Predictions of a model fitted to DFT for known or invented materials:

ML-HSE06 + SOC gives the junction between AlGaAs (Al fraction 0.5) and SiGe (Ge fraction 0.28125), (110) orientation, at the in-plane lattice constant of Ge (remark: this method failed a lab check) a hole barrier from Al0.5Ga0.5As into Si0.71875Ge0.28125 of -0.39 eV.